Machine-learning estimates, not calculations

Q: What does ML-r2SCAN+rVV10 give for P6_3/mmc C(0001) on Fm-3m GeTe(110) (remark: this method failed a lab check: work of separation)?
A: The interfacial work of separation is 0.34 J/m^2.

Q: What does ML-r2SCAN+rVV10 give for P-4m2 AlInP2(001) [zincblende (100)] on I4/mmm Sr3Ti2O7(001)?
A: The interfacial work of separation is 1.11 J/m^2.

Task: estimate the ML-r2SCAN+rVV10 result for La(001) deposited on thortveitite-structured Y2Si2O7(110) (remark: this method failed a lab check: a work of adhesion's change between two substrates).
Answer: interfacial work of separation 1.17 J/m^2

Task: estimate the ML-r2SCAN+rVV10 result for Fm-3m CoSi2(110) on Pm-3m TaIr3(111).
Answer: interfacial work of separation 4.64 J/m^2